Estimates, from a fitted model

Columns: ML-estimated hardness [gigapascals]; ML-estimated bulk modulus B [GPa]; ML-estimated formation enthalpy [eV/atom]; ML-estimated Debye temperature [K]; ML-estimated linear thermal expansion coefficient [10⁻⁶/K]
PrB5.99Er0.01: 24 170 -0.50 677 6.2
Ag3As: 1.5 90 0.03 195 22.5
HoLa2SbO7: 9 150 -3.28 439 9.2
Cr4W5: 6.0 260 0.05 441 5.3
gallane: 1.8 9 0.17 257 27.1
Mn2CrSi2: 12 170 -0.36 634 12.4
AlMgTm (#139): 3.1 64 -0.34 339 14.1
HfB12H3C3: 18 130 -0.22 736 5.4